{"compound": "hexagonal La(0001) on a LiGa(111) substrate", "method": "ML-r²SCAN+rVV10", "work function of La minus that of LiGa [eV]": 0.2}
{"compound": "Sr₂SnO₂S₂", "space_group": "P2₁", "system": "T/K = 300", "method": "ML-r²SCAN+rVV10", "lattice component of thermal conductivity (κl) [W/(m K)]": 2.1}
{"compound": "Sb₃AgZn₄", "space_group": "P4/mmm", "method": "ML-r²SCAN", "visible transmittance T_vis at a film thickness of 10 nm [%]": 17}
{"compound": "Sc₃TaPt₄", "space_group": "I4/mmm", "method": "ML-r²SCAN", "Im ε_inter at ħω = 1.5 eV": 12}
{"compound": "SrIr₂O₆", "space_group": "Pnma", "method": "ML-r²SCAN", "electrical resistivity times electron mean free path (ρ·λ) for transport along the best axis [×10⁻¹⁶ Ω m²]": 51}
{"compound": "CaLa2Sn2", "space_group": "Cmcm", "method": "ML-r²SCAN", "cohesive energy of the solid [eV/atom]": 4.1}
{"compound": "LaRhSb", "space_group": "C2", "method": "ML-r²SCAN", "C44 [GPa]": 33}
{"compound": "Ti5Al5Pd12Pt6", "space_group": "P213", "method": "ML-r²SCAN", "reflectance at the dip [%]": 52}
{"compound": "Cs₃Rb₂Mg₅Be₂Zn₃Cl₂₅", "space_group": "C2/c", "method": "ML-r²SCAN+rVV10", "conduction-band effective mass along c [mₑ]": 0.5}
{"compound": "LaY3Te6", "space_group": "P21/m", "system": "at 300 K", "method": "ML-r²SCAN+rVV10", "heat-capacity-weighted mean anharmonic linewidth relative to frequency (%)": 1.4}
{"compound": "SrCa2Co6", "space_group": "P6/mmm", "method": "ML-r²SCAN", "visible transmittance T_vis at a film thickness of 10 nm [%]": 26}
{"compound": "BaSr6CaAs2P2Cl4", "space_group": "P1", "method": "ML-r²SCAN+rVV10 shifted to the HSE06 gap", "estimated E_onset − Eg [eV]": 0.08}
{"compound": "Sc16Co8CuPd3", "space_group": "C2/m", "method": "ML-r²SCAN", "bare conduction-electron plasma energy Ep [eV]": 2.1}
{"compound": "SrCo₄As₃", "space_group": "P4/mmm", "method": "ML-r²SCAN", "Im ε_inter at ħω = 1.5 eV": 21}
{"compound": "Mg₃MnZnGa₁₀Sn₆", "space_group": "P6₃/mmc", "method": "ML-r²SCAN", "Im ε_inter at ħω = 1.5 eV": 51}
{"compound": "Y6GaCu2Pt3", "space_group": "P21/m", "method": "ML-r²SCAN", "volume-normalised absorption cross-section of a small spherical particle in water over 400–700 nm [μm²/μm³]": 24}